ML estimates for possibly hypothetical materials (not calculations).

1. Al2ZnTeSe3 in Imm2: ML-r²SCAN+rVV10 and PBEsol+U electronic permittivity 6.65
2. interface between Ti and 4H-SiC(000-1): ML-DFT-r2SCAN interface energy -1.45 J/m²
3. Fe8C2Ga(51-1) in C2/m: ML-DFT-r2SCAN surface energy 2.07 J/m2
4. tin magnesium gallium nitride (SnMgGa2N4) in I-42m, (100) facet: ML-DFT-r2SCAN surface energy 2.25 J/m2
5. Mn3Nb6Sn18Os3Pd2Au4 in P4mm: ML-DFT-r2SCAN bulk modulus 114 GPa
6. glassy Al0.95Mg0.05O1.48: ML-r²SCAN+rVV10 (remark: a learned potential made the glass) density 3.15 g/cm³
7. CsIr9AgGaAs2 in Amm2: ML-DFT-r2SCAN resistivity at 300 K 46.4 μΩ cm
8. Cd10GaSbTe7S3 in C2/m: ML-DFT-r2SCAN shear modulus 14.2 GPa
9. glassy Ga0.07Ge0.46Te0.04Se0.43: ML-r²SCAN+D3 (remark: a learned potential made the glass) estimated gap without tail states 1.42 eV
10. Rb4Zr6CCl18 in C2/m: ML-r²SCAN+rVV10 formation energy -2.12 eV/atom
11. ThP2N4 in C2: ML-DFT-r2SCAN shear modulus 73 GPa
12. sodium indium gold fluoride (Na2InAuF8) in Pc: ML-DFT-r2SCAN (remark: without LO-TO splitting) highest zone-center phonon 583 cm-1
13. Ba-Sr-Ca compound Ba4Sr8Ca in R-3m: ML-DFT-r2SCAN plasma frequency 1.40 eV
14. ordered SiTe0.5Se1.5 in P2_1: ML-r²SCAN+rVV10 shear modulus 10.4 GPa
15. tantalum selenide (TaSe2) in R-3m, (10-14) facet: ML-DFT-r2SCAN surface energy 0.23 J/m2
16. glassy silicon strontium oxynitride (Sr/(Si+Sr) = 0.06, N/(N+O) = 0.09): ML-DFT-HSE06 (remark: a learned potential made the glass) estimated gap with tail states 4.93 eV
17. Nb-Re-Tl compound Nb3Re2Tl in P4/mmm, (001) facet: an ML model of the study of adsorption in HSE06+D4 (starting from r²SCAN's structures) adsorption energy of H by HSE06+D4 -0.71 eV
18. MgTe2(110)/trigonal La2O3(0001) stack: ML-r²SCAN+rVV10 (remark: this method failed a lab check) work of separation 0.71 J/m²
19. Sr3Pu2ZrN6 in C2/m: ML-DFT-r2SCAN estimated band gap 0.14 eV
20. Cu(001) on ZnAl2O4(001) (spinel structure): ML-r²SCAN+rVV10 (remark: this method failed a lab check) work of separation 0.96 J/m²
21. glassy Ge0.12Sb0.25Te0.07Se0.56: an ML model of a learned potential density 4.81 g/cm³
22. Eu2S3O12 in C2/m, H in an interstitial position: ML-DFT-HSE06 (remark: further charges may be stable) transition level above valence band (+1/0) 2.47 eV
23. manganese vanadium selenide (Mn3V3Se8) in R3m, (0001) facet: ML-DFT-r2SCAN work function 5.06 eV
24. Tm-Mg compound TmMg2 in Cmcm, (010) facet: ML-r²SCAN+rVV10 surface energy 1.07 J/m2